Learned estimates of DFT results for known or invented materials:

When tetragonal Sr₃Si₂O₇ (I4/mmm, no. 139) is calculated with ML-r²SCAN+U shifted to the HSE06 gap, the α_dir(589 nm) is 0.0 per μm.

We ran ML-r²SCAN+U shifted to the HSE06 gap on Ba3InCrO6 (R3) and found that its α_dir(589 nm) is 0.0 per μm.

When monoclinic PuCr₂Rb₃O₆ (C2/m, no. 12) is calculated with ML-r²SCAN shifted to the HSE06 gap, the α_dir(589 nm) is 0.0 per μm.

When orthorhombic Ni₂La₂Ba₂O₇ (Pnma, no. 62) is calculated with ML-r²SCAN shifted to the HSE06 gap, the α_dir(589 nm) is 0.0 per μm.

When Cs2MoO4 (Fd-3m) is calculated with ML-r²SCAN shifted to the HSE06 gap, the α_dir(589 nm) is 0.0 per μm.

When orthorhombic Sn₄Ge₂Te₉Pb₁₅O₄₅ (Cmm2, no. 35) is calculated with ML-r²SCAN shifted to the HSE06 gap, the α_dir(589 nm) is 0.0 per μm.

We ran ML-r²SCAN shifted to the HSE06 gap on triclinic C₁₅H₁₉N (P1̄, no. 2) and found that its α_dir(589 nm) is 0.0 per μm.

We ran ML-r²SCAN shifted to the HSE06 gap on monoclinic KNiSrO₆ (C2, no. 5) and found that its α_dir(589 nm) is 0.0 per μm.